These calculated values have been blurred a little, so none is exact

We ran approximate HSE06 on Zn on Al's site next to Zr on Al's site in wurtzite AlN and found that its binding energy at E_F = the valence band's top is -0.18 eV.
We ran approximate HSE06 on Si on Ga's site next to Zr on Ga's site in β-Ga2O3 and found that its Fermi-level-dependent binding energy at the conduction band's bottom is -0.03 eV.
When the S_O-S_O pair in monoclinic HfO2 is calculated with approximate HSE06 (remark: a level of S_O–S_O may be missing), the binding energy of the +4 complex is 0.58 eV.
We ran approximate HSE06 on Mg on C's site next to N on C's site in diamond and found that its binding energy (positive if they attract) (Fermi level at the valence band's top) is 1.73 eV.
When Al substituting for Mg adjacent to Ga substituting for Mg in rock-salt MgO is calculated with approximate HSE06, the binding energy for all-neutral constituents is 1.23 eV.
When a single Ga atom replacing Cd and a single Cl atom replacing Te on neighbouring sites in zinc-blende CdTe is calculated with approximate HSE06, the charge-neutral pair binding energy is 0.58 eV.
When the Be_Si-P_C complex in 4H-SiC is calculated with approximate HSE06, the binding energy of the 0 complex is 1.32 eV.
We ran approximate HSE06 on a Ti atom occupying an Al site beside Si at an Al site in corundum (Al2O3) and found that its binding energy (positive if they attract) (Si_Al(+1) + Ti_Al(+1) → Si_Al–Ti_Al(+2)) is -0.13 eV.
When the nearest-neighbour pair of O substituting for As and Zn substituting for Ga in zinc-blende GaAs [F-43m] is calculated with approximate HSE06, the binding energy of the neutral pair is 1.35 eV.
When the first-neighbour pair formed by Au at a site normally held by Si and the Na interstitial in diamond cubic Si [Fd-3m] is calculated with approximate HSE06, the binding energy (positive if they attract) (Au_Si(0) + Na_i(+1) → Au_Si–Na_i(+1)) is 0.45 eV.
We ran approximate HSE06 on phosphorus at an indium site next to tin in place of one indium atom in zinc-blende InP and found that its pair binding energy for a Fermi level at the valence band's top is -0.77 eV.
We ran approximate HSE06 on one Cu atom in an interstitial position as a nearest neighbour of Mg occupying one Si site in α-quartz SiO2 (remark: Mg_Si–Cu_i can rearrange into a lower defect) and found that its charge-conserving binding energy for Mg_Si(-2) + Cu_i(+1) → Mg_Si–Cu_i(-1) is 2.84 eV.
When a La_Zr substitution beside a carbon atom occupying an oxygen site in HfZrO4 [Pc] (an ordered alloy) is calculated with approximate HSE06, the complex binding energy for total charge +1 is 1.19 eV.
We ran approximate HSE06 on substitutional Mo on the W site directly beside an extra H atom between lattice sites in bulk 2H-WSe2 and found that its binding energy with pair and constituents neutral is 0.35 eV.
We ran approximate HSE06 on the Mg_B-S_N pair in cubic BN and found that its binding energy (attraction positive) for Mg_B(-1) + S_N(+1) → Mg_B–S_N(0) is 0.41 eV.
We ran approximate HSE06 on F on the O sublattice paired with a single Si vacancy at nearest-neighbour distance in HfSiO4 [I41/amd] (remark: F_O–v_Si can rearrange into a lower defect; the host may rearrange around F_O(-1); v_Si(-4) may not be converged; v_Si can rearrange into a lower defect) and found that its binding energy at E_F = the conduction band's bottom is -0.08 eV.